Learned estimates of DFT results for materials that may not exist:

- MgBiRu$_{11}$Rh$_8$(001) surface in P$\bar{1}$: ML-r2SCAN+rVV10 surface energy σ 1.19 J m⁻²
- Rb$_3$TaTe$_4$(021) surface in Pnma: ML-r2SCAN+rVV10 surface energy σ 0.25 J m⁻²